Rough figures, taken from calculations and perturbed at random

Q: What does approximate DFT-HSE06 give for a Sn atom occupying a Ga lattice site complexed with an Al atom occupying a Ga lattice site in monoclinic InGaZnO4 (P2/m, monoclinic) (ordered alloy phase)?
A: The binding energy Eb for neutral defects (positive means attraction) is 0.43 eV.

Q: What does approximate DFT-HSE06 give for Cd on Ga's site next to Fe on Ga's site in wurtzite GaN (P63mc)?
A: The binding energy Eb for p-type limit, EF = Ev (positive means attraction) is 0.33 eV.

Q: What does approximate DFT-HSE06 give for a Mg atom occupying a Hf lattice site complexed with a Mg atom occupying a Hf lattice site in monoclinic ordered Hf0.5Zr0.5O2 (Pc, monoclinic) (ordered alloy phase) (remark: the host may rearrange around Mg_Hf–Mg_Hf(-2))?
A: The binding energy Eb for (Mg_{Hf}–Mg_{Hf})^{2-} from Mg_{Hf}^{-} + Mg_{Hf}^{-} (positive means attraction) is 1.19 eV.

Q: What does approximate DFT-HSE06 give for a Ca atom occupying an Al lattice site complexed with a Ca atom occupying an Al lattice site in α-Al2O3 (R-3c, rhombohedral)?
A: The binding energy Eb for (Ca_{Al}–Ca_{Al})^{0} from Ca_{Al}^{0} + Ca_{Al}^{0} (positive means attraction) is 1.5 eV.